| formula | space group | theory | result |
|---|---|---|---|
| MnV₂O₇ (manganese vanadium oxide) | #148 | ML-r²SCAN+U | maximum magnetic moment on an individual atom 2.55 μB |
| Al-W-Rh compound AlW₂Rh₉ | #123 | ML-r²SCAN | interband part of Im ε(ω) at a photon energy of 1.5 eV 52.2 |
| Sr-Co-Zn-Ga compound Sr₂Co₃ZnGa₄ | #115 | ML-r²SCAN | lowest free-carrier plasma energy 1.66 eV |
| lithium propionate (C₃H₅LiO₂) | #14 | ML-r²SCAN+SOC | bandgap (r2SCAN, SOC included) 5.80 eV |